# Properties predicted by machine learning for known or invented materials (not calculations)

We ran ML-r2SCAN with HSE06 band edges on the Y2Au/Ge(111) interface (remark: this method failed a lab check) and found that its electron injection barrier is 0.34 eV.
We ran ML-DFT-r2SCAN on neutral Vac_Ta in Ta6C5 (space group Ibam, #72) (μ_Ta at the Ta-rich limit) and found that its E_f is 2.92 eV.
When amorphous silicon-tellurium-selenium (16 at.% Si, 59 at.% Te and 25 at.% Se) is calculated with ML-r2SCAN with HSE06's shift (remark: a learned potential made the glass; this method failed a lab check), the predicted optical band gap Eg from the Tauc plot is 0.82 eV.
We ran ML-r2SCAN+rVV10 with HSE06 band edges on monolayer SnS2 on Ru(10-10) (remark: this method failed a lab check) and found that its electron injection barrier is 0.83 eV.
When RbSr2BrClF3 (space group P222) is calculated with ML-DFT-r2SCAN, the predicted bandgap is 5.51 eV.
We ran ML-r2SCAN+rVV10 on cubic TaN(100) with a tetragonal InGaSb2(100) [zincblende (110)] overlayer (remark: this method failed a lab check) and found that its work of separation (WoS) is 1.11 J/m2.
When a neutral Tl vacancy in Tl3GeTe3 (space group P-1) (Tl-rich) is calculated with ML-r2SCAN+rVV10, the E_f is 1.07 eV.
When Na(110) on ZrO2(110) (polar orthorhombic hafnia structure) is calculated with ML-r2SCAN+rVV10 with HSE06 band edges, the electron injection barrier is 1.05 eV.
When amorphous chromium-hydrogen (41 at.% Cr and 59 at.% H, density 1.715 g/cm³) is calculated with ML-r2SCAN+rVV10 (remark: a learned potential made the glass), the elastic modulus (E) is 97 GPa.
We ran ML-r2SCAN+rVV10 on Y3CBr5 (space group P-1, #2) and found that its elastic shear modulus is 16.0 GPa.
We ran ML-HSE06+SOC on GaP0.375As0.625/GaP0.625As0.375 on Al0.9375Ga0.0625As0.3125P0.6875(001) (remark: this method failed a lab check) and found that its conduction band offset of GaAs0.375P0.625 with respect to GaAs0.625P0.375 is 0.00 eV.
We ran ML-r2SCAN+rVV10 on cubic YPd3(111) with a PbFCl-type CaHBr(001) overlayer, fit 3 (remark: this method failed a lab check) and found that its work of separation (WoS) is 0.70 J/m2.